Estimates, from a fitted model

For each compound: ML-estimated band gap [electron volts]; ML-estimated static dielectric constant ε(0); ML-estimated bulk modulus B [GPa]; ML-estimated θ_D [K]; ML-estimated formation enthalpy [eV/atom]
BaO5PtY2: 2.9 22.3 151 367 -3.01
K2In3CuS6: 2.0 9.4 34.5 227 -0.96
BrCl3: 2.7 3.69 7.0 140 -0.15
CoBiSeBr2: 1.0 16.1 27.7 152 -0.52
P18H10S2Cl2O2: 2.5 7.2 13.3 251 -0.24
Ba3Hf2S7: 1.5 36.5 69 269 -2.14
SbSeCl: 2.0 48.7 25.5 165 -0.56
Sm0.17Mn2.83O4: 1.8 17.2 159 491 -2.14